* Os2Si3 (Pbcn), Al on Si's site: ML-r²SCAN with HSE06 band edges (remark: further charges may be stable) transition level below conduction band (0/-1) 1.39 eV
* ordered Mg0.5Cd0.5SiP2 (I-4), Al at the Si position (Al_{Si}): ML-r²SCAN with HSE06 band edges (remark: further charges may be stable) transition level below conduction band (0/-1) 1.97 eV
* Zn4B6O12Se (I-43m), Cu-on-B substitution: ML-HSE06 (remark: further charges may be stable) transition level below conduction band (0/-1) 3.62 eV
* ordered Ga0.75Al0.25As (P-43m), Mg at the Ga position (Mg_{Ga}): ML-HSE06 (remark: further charges may be stable) transition level below conduction band (0/-1) 1.65 eV
* tetragonal Be2SnGeAs4 (#82), neodymium substituting for arsenic: ML-DD-RSH-CAM (remark: further charges may be stable; 4f levels left out) transition level below conduction band (0/-1) 0.48 eV
* La2O3 (C2/m), N on O's site: ML-HSE06 (remark: further charges may be stable) transition level below conduction band (0/-1) 2.99 eV
* Na2HfSi2O7 (P-1), Nb at the Hf position (Nb_{Hf}): ML-r²SCAN with HSE06 band edges (remark: further charges may be stable) transition level below conduction band (0/-1) 1.19 eV
* Cu3Ga3Te4Se2 (C2), Co at the Ga position (Co_{Ga}): ML-DD-RSH-CAM (remark: further charges may be stable) transition level below conduction band (0/-1) 1.31 eV
* TbNbO4 (C2/c), O vacancy: ML-HSE06 (remark: further charges may be stable; 4f levels left out) transition level below conduction band (0/-1) 0.56 eV
* ordered Sn0.5Si0.5S (Pnma), missing Si atom (V_{Si}): ML-r²SCAN+rVV10 with HSE06 band edges (remark: further charges may be stable) transition level below conduction band (0/-1) 1.34 eV
* dicopper sulfide (Pn-3m), N at the S position (N_{S}): ML-r²SCAN+rVV10 with HSE06 band edges (remark: further charges may be stable) transition level below conduction band (0/-1) 1.72 eV
* Sr2In2O5 (Ima2), N on O's site: ML-r²SCAN with HSE06 band edges (remark: further charges may be stable) transition level below conduction band (0/-1) 1.27 eV
* gadolinium(III) fluoride (P6_3/m), F self-interstitial (F_{i}): ML-HSE06 (remark: further charges may be stable) transition level below conduction band (0/-1) 6.35 eV
* Zn3BeTe4 (P-43m), Cu at the Zn position (Cu_{Zn}): ML-HSE06 (remark: further charges may be stable) transition level below conduction band (0/-1) 2.44 eV
* Zn2MoO4(TeO3) (P2_1), N at the O position (N_{O}): ML-HSE06 (remark: further charges may be stable) transition level below conduction band (0/-1) 3.14 eV
* BaAl2Ge2O8 feldspar, Al antisite on the Ge site (Al_{Ge}): ML-HSE06 (remark: further charges may be stable) transition level below conduction band (0/-1) 4.45 eV